crystal & space group & method & daylight transmittance of a 10 nm film [%] \\
\hline
Cu$_{7}$Pd$_{4}$Cl & P-3m1 & ML-DFT-r2SCAN & 28.8 \\
Ti$_{5}$Te$_{2}$As$_{2}$ & Cmce & ML-DFT-r2SCAN & 34.4 \\
Pt9Au2Sn & P4/mmm & ML-DFT-r2SCAN & 19.9 \\
Co$_{3}$NbPb & R3c & ML-DFT-r2SCAN & 14.0 \\
La2MgAg3Sn4 & P-4m2 & ML-DFT-r2SCAN & 22.2 \\
Cu$_{16}$AgHf$_{2}$ & R3m & ML-DFT-r2SCAN & 27.0 \\
Ag$_{4}$MgY$_{2}$Sr & R-3m & ML-DFT-r2SCAN & 44.1 \\
Pt$_{3}$Zn$_{4}$Mo$_{2}$ & P-1 & ML-DFT-r2SCAN & 15.5 \\
In$_{2}$GaAu$_{8}$ & C2/m & ML-DFT-r2SCAN & 24.4 \\
RuY$_{6}$Se$_{5}$ & C2/m & ML-DFT-r2SCAN & 50.7 \\
Ti8IrGe2 & C2/m & ML-DFT-r2SCAN & 21.9 \\
VTaNdO & P4/nmm & ML-DFT-r2SCAN & 27.8 \\